Rough figures, taken from calculations and perturbed at random

## HfO2 (Pca2_1), La(Hf)–V(O) pair
approximate HSE06 results
pair binding energy (La(Hf)′ + V(O)′′ ⇌ (La(Hf)–V(O))′′′, isolated defects minus complex): -0.27 eV

## alpha-quartz SiO2 (P3221), Mg on Si's site next to P on Si's site
approximate HSE06 results
pair binding energy (Mg(Si)′ + P(Si)^• ⇌ (Mg(Si)–P(Si))^×, isolated defects minus complex): 1.97 eV